compound; space group; case; functional; work function Φ [eV]
V12Rh3Pt (10-2); Pm; -; ML-DFT (r2SCAN); 4.1
In3O (20-25); R-3c; -; ML-DFT (PBEsol); 3.9
SrRhBe2; Cmcm; (103) surface; ML-DFT (r2SCAN); 3.1
BaCr2O2 (001); I4/mmm; -; ML-DFT (r2SCAN); 1.7
Tl2GeSb (130); Pbcm; -; ML-r2SCAN+rVV10; 4.0
BaPt2Al (10-10); P63/mmc; -; ML-DFT (r2SCAN); 3.1
Sr2Zn3Al5 (001); Ibam; -; ML-DFT (r2SCAN); 3.4
CaCrSb (10-1); P21; -; ML-DFT (r2SCAN); 3.2